Machine-learning estimates, not calculations

ML-HSE06 predicts that a nearest-neighbor pair of an O atom at an interstitial site and Nb substituting for Ga in β-Ga2O3 in C2/m has a complex binding energy for total charge +2 of 0.36 eV. estimated HSE06 gives the C_O-V_Cu pair in Cu2O in Pn-3m a binding energy when E_F lies at the valence band's top of 1.83 eV. ML-predicted HSE06 gives a complex of a single Ag atom replacing B and Sn at a site normally held by B at nearest-neighbour separation in zinc-blende BAs a binding energy for all-neutral constituents of 1.49 eV. ML-estimated HSE06 gives one Re atom in place of a host Al atom next to Zn substituting for Al in wurtzite AlN a E_B (neutral) of 3.1 eV. estimated HSE06 predicts that a nearest-neighbor pair of a F atom at an interstitial site and In at a La site in hexagonal La2O3 has a binding energy of the pair in charge state -1 of 0.31 eV. ML-HSE06 predicts that an extra F atom between lattice sites as a nearest neighbour of an extra Be atom between lattice sites in 4H-SiC has a binding energy, neutral complex from neutral partners of 3 eV. ML-estimated HSE06 gives arsenic replacing an oxygen atom next to silicon at a zirconium site in m-ZrO2 a pair binding energy at total charge +1 of 1.98 eV. estimated HSE06 gives Si occupying one Ge site immediately neighbouring an extra N atom between lattice sites in germanium a binding energy (positive if they attract) (between neutral defects) of 0.49 eV.